Learned estimates of DFT results for possibly hypothetical materials:

ML-r²SCAN gives Ni and Pb on each other's sites in Ce3Cr3Ni3Ir5Pb3 [P-42m] (charge: 0) a formation energy of a close antisite pair of 1.25 eV.
ML-r2SCAN+rVV10 gives the rhenium diboride-structured ReB2(11−20)/Li(110) interface (remark: this method failed a lab check) an interface separation energy of 2.98 J/m^2.
ML-r²SCAN gives the Na2HfSeO6(1 0 0) surface [Fm-3m] a valence band maximum below the vacuum level of 5.31 eV.
ML-r2SCAN and r2SCAN+rVV10 predicts that Sr2CuGe2O7 [P-421m] has a high-frequency relative permittivity of 3.28.
ML-r2SCAN with HSE06 band edges gives the V2Ga5/N-terminated diamond(111) metal-semiconductor junction (remark: this method failed a lab check) an electron injection barrier of 1.01 eV.
ML-r2SCAN with hybrid band edges predicts that the WS2 monolayer–a-Nb0.8Al0.2O2.3 interface (remark: a learned potential made the glass; this method failed a lab check) has an Ec(Nb0.8Al0.2O2.3) - Ec(WS2) of 0.11 eV.
ML-r2SCAN with hybrid band edges predicts that the SiGe3–a-Hf0.9Ga0.1O1.95 interface (remark: a learned potential made the glass; this method failed a lab check) has an Ec(Hf0.9Ga0.1O1.95) - Ec(SiGe3) of 2.27 eV.
ML-r²SCAN gives V2CoIrSi2 [Pm] a CBM effective mass of 0.42 m_0.
ML-r2SCAN+rVV10 predicts that TaRu(101) grown on cubic ZnS(100) (remark: this method failed a lab check) has a work of separation per unit area of 2.42 J/m^2.
ML-r2SCAN+rVV10 predicts that CsCdAuSe2 [Cmme] has a CBM effective mass of 0.39 m_0.
ML-r2SCAN+rVV10 gives Er4Sb2Te9 [C2/c] a hole effective mass of 0.73 m_0.
ML-r²SCAN predicts that Fe2NiRh5 [F222] has a K0 of 230 GPa.
ML-r²SCAN predicts that the ordered Hf5Sn1.5Ge1.5As2(0001) surface [R-3m] has an E_surf of 0.48 J/m^2.
ML-r2SCAN+rVV10 predicts that amorphous Ge9Se69Te22 (remark: a learned potential made the glass) has a density of 4.62 g/cm^3.
ML-r2SCAN+U gives Ca3LaSb2Co2O12 [P1] a CBM effective mass of 9.9 m_0.
ML-HSE06 predicts that the Vac_{K} defect in KCO2N3 [P21/c] (remark: further charges may be stable) has an E(-1/0) - E_VBM of 0.95 eV.